Calculated results with some random noise added

[approximate DFT-HSE06] HfO2 (Pca21), Si on Hf's site next to a vacancy of Hf (remark: the host may rearrange around Si_Hf–v_Hf(-2); v_Hf can rearrange into a lower defect): association energy (isolated defects minus complex) for (Si(Hf)–Va(Hf))′′ formed from Si(Hf)× + Va(Hf)′′ = 1.26 eV
[approximate DFT-HSE06] ordered Hf0.5Zr0.5O2 (#7), tungsten–silicon complex (W(Hf)–Si(Hf)), an ordered alloy: association energy (isolated defects minus complex) for (Si(Hf)–W(Hf))•• formed from Si(Hf)× + W(Hf)•• = 1.09 eV
[approximate DFT-HSE06] C (#227), boron–vacancy pair (Va(C)–B(C)): association energy (isolated defects minus complex) for (B(C)–Va(C))× formed from B(C)′ + Va(C)• = 2.14 eV
[approximate DFT-HSE06] quartz (SiO2) (#154), silicon–oxygen divacancy (Va(Si)–Va(O)): association energy (isolated defects minus complex) for (Va(O)–Va(Si))× formed from Va(O)× + Va(Si)× = 5.01 eV